Estimates, from a fitted model

Table. ML-estimated volume modulus [GPa].
PrGaSi: 90
Ti3Si3WO15: 90
cerium rhenium oxide (CeReO4) (space group I4_1/amd, No. 141): 160
Tl4PbBr6: 18
CsSb$_{5}$: 16
KS$_{2}$: 16
HgCl0.25Br0.75: 17
FLiPb: 43